Machine-learning estimates, not calculations

LaPb3(100)/CZTS(100) junction by estimated r2SCAN+rVV10 (remark: this method failed a lab check: work of separation) => work of separation 1.39 J/m2
titanium diantimonide (110)/gold(I) bromide (001) junction by estimated r2SCAN+rVV10 (remark: this method failed a lab check: work of separation) => work of separation 0.96 J/m2
I4/mcm V5Si3(101) on P6/mmm SrPd5(11-21) by estimated r2SCAN+rVV10 => work of separation 4.23 J/m2
R-3m Y2C(10-14) on P63/mmc Co(0001) by estimated r2SCAN+rVV10 => work of separation 2.82 J/m2
magnesium fluoride (100)/tin selenide (100) (Pnma) junction by estimated r2SCAN+rVV10 => work of separation 0.24 J/m2
Pm-3m NbO(100) on P63/mmc PtSb(10-10) by estimated r2SCAN+rVV10 => work of separation 2.13 J/m2
P6/mmm LaCu2(10-11) on Pm-3m FeRh(110) by estimated r2SCAN+rVV10 => work of separation 2.75 J/m2
zirconium molybdate (001)/beryllium telluride (110) junction by estimated r2SCAN+rVV10 => work of separation 0.72 J/m2
V3Sb(100)/platinum silicide (100) junction by estimated r2SCAN+rVV10 => work of separation 3.36 J/m2
Co2MnSi(110)/vanadium monoboride (010) junction by estimated r2SCAN+rVV10 => work of separation 4.65 J/m2
zirconium(0001)/pentatungsten trisilicide (101) junction by estimated r2SCAN+rVV10 => work of separation 4.39 J/m2
Be(0001) on LiYF4(101) (scheelite structure) by estimated r2SCAN+rVV10 (remark: this method failed a lab check: a work of adhesion's change between two substrates) => work of separation 0.49 J/m2
iron rhodium (100)/chromium antimonide (0001) junction by estimated r2SCAN+rVV10 => work of separation 3.62 J/m2
hafnium nitride (100)/KLaTe2(10-14) junction by estimated r2SCAN+rVV10 (remark: this method failed a lab check: work of separation) => work of separation 0.84 J/m2
ErMg(111)/sodium oxide (111) junction by estimated r2SCAN+rVV10 (remark: this method failed a lab check: work of separation) => work of separation 1.01 J/m2
erbium arsenide (100)/cadmium(10-11) junction by estimated r2SCAN+rVV10 => work of separation 1.07 J/m2
calcium(111) bonded to zircon-type hafnium silicate (100) by estimated r2SCAN+rVV10 (remark: this method failed a lab check: a work of adhesion's change between two substrates) => work of separation 1.34 J/m2
barium magnesium tungstate (110)/lanthanum gallate (001) junction by estimated r2SCAN+rVV10 => work of separation 1.12 J/m2
LaRu2(100)/LaCd(100) junction by estimated r2SCAN+rVV10 => work of separation 2.98 J/m2
Ti4O5(001)/cubic tantalum nitride (100) junction by estimated r2SCAN+rVV10 => work of separation 1.76 J/m2
P4/mmm CuAu(110) on P4/mmm SrNb4O6(001) by estimated r2SCAN+rVV10 => work of separation 1.45 J/m2
diplatinum silicide (101)/lutetium pyrosilicate (010) junction by estimated r2SCAN+rVV10 (remark: this method failed a lab check: work of separation) => work of separation 1.01 J/m2
ScRh3(100)/palladium monosilicide (101) junction by estimated r2SCAN+rVV10 => work of separation 3.89 J/m2
Sr(111) on B-ended YB2(0001) (aluminium diboride structure) by estimated r2SCAN+rVV10 (remark: this method has passed no lab check, and failed one on pairs that react) => work of separation 3.23 J/m2